# Output of a DFT surrogate for real and hypothetical materials (not simulated directly)

With ML-HSE06 + spin-orbit coupling, we obtain for Al0.625Ga0.375P0.625Sb0.375/InGaP (In fraction 0.3125) on a (001) GaAs substrate (remark: this method failed a lab check) a conduction band offset of In0.3125Ga0.6875P with respect to Al0.625Ga0.375P0.625Sb0.375 of 0.1 eV.
With ML-HSE06 + spin-orbit coupling, we obtain for ZnCdTe (Zn fraction 0.3125)/InSb on a (001) CdTe substrate (remark: this method failed a lab check) a conduction band offset of InSb with respect to Zn0.3125Cd0.6875Te of -0.5 eV.
With ML-HSE06 + spin-orbit coupling, we obtain for In0.0625Ga0.9375As0.8125P0.1875/Al0.3125Ga0.6875As0.875P0.125 on a (001) GaAs substrate (remark: this method failed a lab check) a conduction band offset of Al0.3125Ga0.6875As0.875P0.125 with respect to In0.0625Ga0.9375As0.8125P0.1875 of 0.3 eV.
Calculations on In0.375Ga0.625P/In0.125Ga0.875As0.125Sb0.875 on InP(110) with ML-HSE06 + spin-orbit coupling (remark: this method failed a lab check) yield a conduction band offset of In0.125Ga0.875As0.125Sb0.875 with respect to In0.375Ga0.625P of 0.3 eV.
Calculations on In0.375Ga0.625As0.0625Sb0.9375/ZnSeTe (Te fraction 0.0625) on a (110) ZnS0.4375Se0.5625 substrate with ML-HSE06 + spin-orbit coupling (remark: this method failed a lab check) yield a conduction band offset of ZnSe0.9375Te0.0625 with respect to In0.375Ga0.625As0.0625Sb0.9375 of 0.6 eV.
With ML-HSE06 + spin-orbit coupling, we obtain for GaAs/Cd0.625Mg0.375Se on InP(001) (remark: this method failed a lab check) a conduction band offset of Cd0.625Mg0.375Se with respect to GaAs of 0.1 eV.
Calculations on Si0.0625Ge0.9375/AlAs on Ge(110) with ML-HSE06 + spin-orbit coupling (remark: this method failed a lab check) yield a conduction band offset of AlAs with respect to Si0.0625Ge0.9375 of 0.0 eV.
With ML-HSE06 + spin-orbit coupling, we obtain for Ge/ZnMgTe (Zn fraction 0.5) on a (110) GaAs substrate (remark: this method failed a lab check) a conduction band offset of Zn0.5Mg0.5Te with respect to Ge of 0.3 eV.